Properties predicted by machine learning for possibly hypothetical materials.

## Ac3ErO6 (space group Ia-3)
ML-HSE06 results
remark: 4f levels left out
predicted energy gap: 3.86 eV

## strontium chloride hydroxide (space group P63mc, hexagonal)
ML-r2SCAN results
electronic part of the relative permittivity at the r²SCAN level: 2.65

## Ru2HfIn (210) (space group Fm-3m, cubic)
ML-r2SCAN results
surface energy per unit area: 2.27 J/m2

## zirconium (space group Im-3m, cubic), silicon dissolved at low concentration
ML-r2SCAN results
heat of solution with respect to the pure elemental solute: -1.00 eV

## LaScTeO6 (space group P312, trigonal)
ML-r2SCAN+U results
ε_inf: 3.73

## amorphous SiO2/HfO2 stack with an oxide layer whose cations are 50% dysprosium and 50% zirconium at a combined areal density of 10.9×10¹⁴ cm⁻²
ML-r2SCAN results
remark: a learned potential made the glass; this method failed a lab check; the HfO2 is largely crystalline
Vth shift: -0.233 V

## 4H-SiC(0001) with a Gd3Si5 overlayer
ML-r2SCAN results
interfacial energy per unit area (γ_int): 1.73 J/m2

## RbZnSb (space group P63/mmc, hexagonal)
ML-r2SCAN+rVV10 results
average electron effective mass: 0.122 m0

## NaMnAsO4 (space group Pnma, orthorhombic)
ML-r2SCAN+U results
average electron effective mass: 0.43 m0

## film of amorphous Hf0.9Al0.1O1.19N0.51 on InP
ML-r2SCAN with hybrid band edges results
remark: a learned potential made the glass; this method failed a lab check
conduction band offset (insulator minus the semiconductor): 2.03 eV

## ordered Ba0.5Sr0.5F2 (space group Cmc21, orthorhombic), neutral missing strontium atom (v_Sr), Sr-rich
ML-r2SCAN results
defect formation enthalpy ΔHf: 13.73 eV

## Ba5Nb5O17 (space group Pnnm, orthorhombic), Nb/Ba site exchange, charge: 0
ML-r2SCAN results
E_f (close antisite pair): 4.53 eV

## C10H12O14Y2 (space group P-1, triclinic)
ML-HSE06 results
predicted energy gap: 5.34 eV

## Sr2Pt3NbGe4 (space group P2/m)
ML-r2SCAN results
formation energy from the elements: -0.74 eV per atom

## amorphous Ge34Te42Ni24
ML-r2SCAN results
remark: a learned potential made the glass
DC dielectric constant: 23.6

## Rh(001) on CaSnO3(001) (orthorhombic perovskite structure)
ML-r2SCAN+rVV10 with HSE06 band edges results
n-type barrier height: 1.05 eV

## diyttrium triselenide (space group Fddd, orthorhombic), calcium dopant on an yttrium site (Ca_Y)
ML-HSE06 results
remark: further charges may be stable
charge-state transition level (0/−) referenced to the VBM: 0.07 eV

## GeBPO5 (space group Pmmn, orthorhombic)
ML-r2SCAN+rVV10 results
formation energy from the elements: -2.13 eV per atom

## MgRhAl11 (space group C2/m, monoclinic)
ML-r2SCAN results
compression modulus: 94 GPa

## Bi4TeSe5 (space group P21/m), (30-1) surface
ML-RPBE results
Ead of N using RPBE: 1.80 eV

## GaAs/AlGaAs (68.75% Al) grown on AlAs0.4375P0.5625(110)
ML-HSE06 + spin-orbit coupling results
remark: this method failed a lab check
valence band lineup (first layer measured from the second layer): 0.41 eV

## zinc gallium oxide (space group Fd-3m, cubic)
ML-HSE06, on the structure from r2SCAN+U results
ε_inf: 3.65

## Ti5Ru4Cu (space group P4/mmm, tetragonal)
ML-r2SCAN results
bare plasma frequency ωpl: 3.51 eV

## P4mm PbTiO3(100) on F-43m AlAs(110)
ML-r2SCAN+rVV10 with HSE06 band edges results
valence band lineup (film measured from the substrate): -1.78 eV

## Sr4CoVO8 (space group Cmmm, orthorhombic)
ML-r2SCAN+U results
compression modulus: 135 GPa

## CuMg2AsTe2 (112) (space group Imm2, orthorhombic)
ML-r2SCAN+rVV10 results
surface energy per unit area: 0.50 J/m2

## Hf6Ge (110) (space group C2/m, monoclinic)
ML-RPBE results
RPBE adsorption energy of OH: -2.07 eV

## amorphous Te-Ge-Bi-Si (27 at.% Ge, 20 at.% Bi and 18 at.% Si, balance Te)
ML-r2SCAN with HSE06's shift results
remark: a learned potential made the glass; this method failed a lab check
predicted Tauc bandgap Eg: 0.56 eV

## SnAs2S6 bilayer
ML-r2SCAN+rVV10 results
remark: this method failed a lab check
interfacial work of separation: 0.250 J/m2

## CaAl4Se4S3 (space group I41md, tetragonal)
ML-r2SCAN and r2SCAN+rVV10 results
static k value: 7.8

## largely disordered Hf3Be on an amorphous Al2O3 substrate, interfacial oxygen 4.5 nm⁻²
ML-r2SCAN results
remark: a learned potential made the glass; this method failed a lab check
Φm,eff: 3.54 eV

## Al2SiO5 (space group P-1, triclinic), nitrogen in an interstitial position (N_i)
an ML model of the study of a defect (r2SCAN, against HSE06's band edges) results
remark: further charges may be stable
defect formation energy (DFE) with EF at the center of the band gap, under defect-favoring growth conditions: 7.17 eV